These calculated values have been blurred a little, so none is exact

| Compound | Space group | System | Functional | Remark | Result |
|---|---|---|---|---|---|
| TiN | No. 225 | Vac_Ti-mediated Au_Ti diffusion, rock-salt | approximate r2SCAN meta-GGA | - | Em (3D) 3.99 eV |
| Pt | No. 225 | Vac_Pt-mediated Ni_Pt diffusion, fcc | approximate r2SCAN meta-GGA | - | Em (3D) 0.88 eV |
| Al2O3 | No. 12 | interstitial cobalt (Co_i) diffusion, θ-phase, neutral, unpaired electrons: 1 | approximate HSE06 hybrid DFT | - | migration barrier height along [0 1 0] 0.11 eV |
| HfSiO4 | No. 141 | interstitial cobalt (Co_i) diffusion, zircon-type, +1 charge state, unpaired electrons: 2 | approximate r2SCAN meta-GGA | By the program's test, r2SCAN's top is a crossing of two electronic states, and not a smooth saddle | migration barrier height along [0 0 1] 0.53 eV |
| YF3 | Pnma | P migration by the interstitial mechanism, orthorhombic, charge +5 | approximate r2SCAN meta-GGA | 1 of the search's elastic bands or relaxations gave no result, which could hide a lower path | migration barrier height along [0 1 0] 2.99 eV |
| ZnO | P63mc | Sn migration by the interstitial mechanism, wurtzite, charge +2 | approximate r2SCAN meta-GGA | - | E_mig within the (0 0 1) plane 1.49 eV |
| Ta | Im-3m | Mo migration by the vacancy mechanism, bcc, on Ta's site, paired with a vacancy of Ta | approximate r2SCAN meta-GGA | - | Em (3D) 1.66 eV |
| Sc2O3 | No. 206 | Vac_O-mediated C_O diffusion, bixbyite, neutral | approximate HSE06 hybrid DFT | - | Em (3D) 2.4 eV |